compound  space group  case  functional  remark  E_CBM - E(0/−) [eV]
AlBaFO₃Zn  P-6  C dopant on a F site (C_F)  ML-r2SCAN with HSE06 band edges  further charges may be stable  2.46
NH4RbF2  Pnma  interstitial F  ML-r2SCAN with HSE06 band edges  further charges may be stable  4.89
BaGa2Si2O8  C2/c  Mg on Ga's site  ML-DD-RSH-CAM  further charges may be stable  5.10
Ba₃MgO₆Ti  R-3c  Ti antisite on the Mg site (Ti_Mg)  ML-r2SCAN with HSE06 band edges  further charges may be stable  0.57
Se₂W  P6₃/mmc  Se antisite on the W site (Se_W)  ML-DD-RSH-CAM  further charges may be stable  0.70
Ag₂CdGeSe₃Te  Cm  Mg dopant on a Te site (Mg_Te)  ML-HSE06  further charges may be stable  0.03
BaO₃Ti  P2₁2₁2₁  As dopant on a Ti site (As_Ti)  ML-DD-RSH-CAM  further charges may be stable  2.16
Cu₂HfSeTe₂  C2/m  H in an interstitial position (Hᵢ)  ML-r2SCAN with HSE06 band edges  further charges may be stable  0.61
Bi₂BrO₄Tb  P4/mmm  Sn dopant on a Bi site (Sn_Bi)  ML-HSE06  further charges may be stable; 4f levels left out  0.69
GeSTe  P2₁/c  vacancy on the S sublattice (V_S)  ML-HSE06  further charges may be stable  0.32
O₈RhSr₄Ta  Cmmm  Li dopant on a Sr site (Li_Sr)  ML-DD-RSH-CAM  further charges may be stable  3.39
CuInGeS4  I-4  Cu vacancy  ML-r2SCAN+rVV10 with HSE06 band edges  further charges may be stable  2.14